1. LaMgSnIn2 [Imm2]: ML-r²SCAN free-carrier plasma energy without interband screening 4.21 eV